Rough figures, taken from calculations and perturbed at random

Calculations on a C–Zr defect pair (CO–ZrHf) in ferroelectric orthorhombic hafnium(IV) oxide with approximate HSE06 hybrid DFT (remark: C_O–Zr_Hf(+6) has rearranged away from the named sites; the host may rearrange around C_O–Zr_Hf(+6); C_O–Zr_Hf(+6) may not be converged; the host may rearrange around C_O–Zr_Hf(+4); C_O–Zr_Hf(+4) may not be converged) yield a (+6/+4) defect level above the top of the valence band of 2.3 eV.
Calculations on H interstitial migration in bulk 2H-tungsten(IV) sulfide (-1 charge state) with approximate r2SCAN meta-GGA (remark: r2SCAN's barrier changed by -0.10 eV from the smaller supercell to the larger, so it may not be converged in the cell's size) yield a migration barrier in the (0 0 1) plane of 0.44 eV.
With approximate HSE06 hybrid DFT, we obtain for Cl on O's site next to Mg on Al's site in α-Al2O3 (R-3c) a binding energy E_b for Cl_{O}^{+1} + Mg_{Al}^{+1} → (Cl_{O}–Mg_{Al})^{+2} (energy cost of separating the pair) of 1.54 eV.
With approximate HSE06 hybrid DFT, we obtain for an As–C defect pair (As_{Si}–C_{i}) in 4H-carborundum (P63mc, #186) a (+2/+1) defect level below the bottom of the conduction band of 2.35 eV.